Approximate values: calculated results with some random noise added.

Estimated segregation energy E_seg from the bulk for In substituting for Si in plane 2 (site 1, 4 Si neighbors) at the a-Ti0.33Si0.67/Si interface, sample 3 (approximate r²SCAN (VASP, relaxed, spin orbit: False)): -0.63 eV.
Approximate HSE06 + spin-orbit coupling puts the segregation energy E_seg from the bulk for Sb substituting for Si in plane 3 (site 1, 4 Si neighbors) at the a-Co0.50Si0.50/Si interface, sample 2 at -0.80 eV.
In this work, the segregation energy E_seg from the bulk for C for Ge in the film (site 11, with 6 Ti and 2 Si as neighbours) at a contact of amorphous Ti0.50(Si,Ge)0.50 on Si0.5Ge0.5, sample 10 at the approximate HSE06 (VASP, unrelaxed, k points: 2) level is about -0.3 eV.
For the segregation energy E_seg from the bulk for Ga for Si in plane 4 (site 1, with 2 Ge and 2 Si as neighbours) at a contact of amorphous Ti0.50(Si,Ge)0.50 on Si0.5Ge0.5, sample 14, the approximate r²SCAN (VASP, unrelaxed) value is about -0.40 eV.
Applied to C for Si in the film (site 12, with 8 Ti and 1 Si as neighbours) at a contact of amorphous Ti0.50Si0.50 on Si, sample 18, approximate r²SCAN (Ansatz, on VASP's structure, smearing ev: 0.3) gives the segregation energy E_seg from the bulk as about 0.11 eV.
Question: For B for Si in the film (site 10, with 5 Ti, 2 Ge and 2 Si as neighbours) at a contact of amorphous Ti0.33(Si,Ge)0.67 on Si0.5Ge0.5, sample 3, what is the segregation energy E_seg from the bulk in approximate r²SCAN (VASP, relaxed)? Answer: about -0.4 eV.
The approximate r²SCAN (VASP, relaxed) value of the segregation energy E_seg from the bulk for the As-doped a-Ti0.50(Si,Ge)0.50/Si0.5Ge0.5 junction (dopant in place of Ge at film site 3, adjacent to 1 Ti and 3 Ge, sample 11) is about -1.1 eV.
Checked the approximate HSE06 + spin-orbit coupling segregation energy E_seg from the bulk for substitutional Se on Si site 2 (2 Ge and 2 Si neighbours) in plane 2 of the a-Ti0.50(Si,Ge)0.50/Si0.5Ge0.5 contact (wide sample 7) and got about -1.9 eV.
Approximate r²SCAN (Ansatz, on VASP's structure, k points: 4) segregation energy E_seg from the bulk for the P_Si point defect in layer 2 of Si0.5Ge0.5/a-Ni0.50(Si,Ge)0.50 interface sample 4 (site 4, coordination environment: 1 Ni, 2 Ge, 2 Si): -1.1 eV.
Our approximate r²SCAN (VASP, relaxed, spin orbit: False) estimate of the segregation energy E_seg from the bulk for In substituting for Si in plane 2 (site 2, 4 Si neighbors) at the a-Ti0.50Si0.50/Si interface, sample 4 is about -1.2 eV.
Question: For As for Si in plane 4 (site 1, with 4 Si as neighbours) at a contact of amorphous Ti0.50Si0.50 on Si, wide sample 5, what is the segregation energy E_seg from the bulk in approximate r²SCAN (VASP, unrelaxed, k points: 3)? Answer: -0.67 eV.
The predicted segregation energy E_seg from the bulk for Ga for Si in plane 2 (site 2, with 2 Ge and 2 Si as neighbours) at a contact of amorphous Ni0.50(Si,Ge)0.50 on Si0.5Ge0.5, sample 1, using approximate HSE06 (VASP, unrelaxed, k points: 2), is about -0.67 eV.
In approximate r²SCAN (VASP, relaxed), the segregation energy E_seg from the bulk associated with Ga substituting for Si in plane 5 (site 3, 4 Si neighbors) at the a-Ti0.50Si0.50/Si interface, sample 8 is about -0.17 eV.
Q: What is the approximate HSE06 + spin-orbit coupling segregation energy E_seg from the bulk for Al substituting for Si in plane 2 (site 3, 4 Si neighbors) at the a-Ni0.50Si0.50/Si interface, sample 4? A: about -0.13 eV.
For the Ga_Si point defect in layer 1 of Si0.5Ge0.5/a-Ti0.50(Si,Ge)0.50 interface sample 10 (site 1, coordination environment: 2 Ti, 2 Ge, 1 Si), the segregation energy E_seg from the bulk expected from approximate r²SCAN (VASP, relaxed) is about -0.8 eV.
Using approximate r²SCAN (Ansatz, on VASP's structure), we find that the segregation energy E_seg from the bulk for the P impurity occupying Si site 1 in the amorphous Ti0.50Si0.50 contact film on Si (sample 1, neighbouring atoms: 4 Ti and 1 Si) is -1.37 eV.
The value we adopt for the approximate r²SCAN (VASP, relaxed, k points: 4) segregation energy E_seg from the bulk of the boron dopant occupying germanium site 2 in atomic plane 1, surrounded by 2 Ti, 2 Ge and 2 Si atoms, in sample 4 of the interface between Si0.5Ge0.5 and amorphous Ti0.50(Si,Ge)0.50 is about 0.2 eV.
